Machine-learning estimates, not calculations

P63/mmc Zn(0001) on P63/mmc Dy(0001) by ML-r2SCAN+rVV10 => work of interfacial separation 2.2 J/m²
cubic ZrMo2(110)/orthorhombic NiB(111) by ML-r2SCAN+rVV10 => work of interfacial separation 4.4 J/m²
P4/mmm NbRu(110) on P4/mmm K2PtCl4(201) by ML-r2SCAN+rVV10 (remark: this method failed a lab check: work of separation) => work of interfacial separation 1.1 J/m²
P-3m1 Ta2C(0001) on R-3m Ge4As2Te7(0001) by ML-r2SCAN+rVV10 (remark: this method failed a lab check: work of separation) => work of interfacial separation 2.2 J/m²
P-3m1 PtTe2(0001) on R-3m Al4C3(0001) by ML-r2SCAN+rVV10 (remark: this method failed a lab check: work of separation) => work of interfacial separation 0.5 J/m²
monoclinic In2Ge2O7(110)/rhombohedral MoS2(0001) by ML-r2SCAN+rVV10 => work of interfacial separation 0.3 J/m²
cubic LaTe(100)/cubic ZrW2(111) by ML-r2SCAN+rVV10 => work of interfacial separation 2.3 J/m²
V(110) deposited on ruthenium diboride-structured RuB2(110) by ML-r2SCAN+rVV10 (remark: this method has passed no lab check, and failed one on pairs that react) => work of separation (WoS) 5.4 J/m²